Formula & Space group & Case & Theory & Remark & Result \\
\hline
Mg$_2$TeS & I$\bar{4}$2d & V$_\text{S}$ center & ML-DD-RSH-CAM & further charges may be stable & acceptor level (0/1-) above E$_v$ 3.69 eV \\
Sr2Pd6ZnAl & C2 & - & ML-r2SCAN & - & plasma energy 3.48 eV \\